# Values estimated by a neural network for possibly hypothetical materials (not simulated directly)

We ran ML-r2SCAN on trigonal Y₄B₃ (P-31m) and found that its ħω_p is 2.55 eV. When tetragonal TiTaWZr (P4mm) is calculated with ML-r2SCAN, the ħω_p is 4.90 eV. When Zr2Ti3In3 (Immm) is calculated with ML-r2SCAN, the ħω_p is 2.08 eV. When tetragonal Zr₂CuSi (P4/mbm) is calculated with ML-r2SCAN, the ħω_p is 3.05 eV.